Estimates, from a fitted model

Columns: ML-estimated bulk modulus B [GPa]; ML-estimated formation enthalpy [eV/atom]; ML-estimated rigidity [GPa]
Nb0.3Mo0.7 is 239 -0.07 90
Ba5 Bi14 O26 is 39.3 -1.68 24
Ti3Si0.62Ge0.38C2 is 174 -0.90 140
Tb2Tc2S7 is 95 -1.37 47
B1 Ti2 (space group I4/mcm) is 166 -0.57 120
Cr1 Fe1 Hf1 is 156 -0.19 76
Ir2 Mo1 Se5 is 71 -0.44 38
NdAlH6 is 61 -0.32 46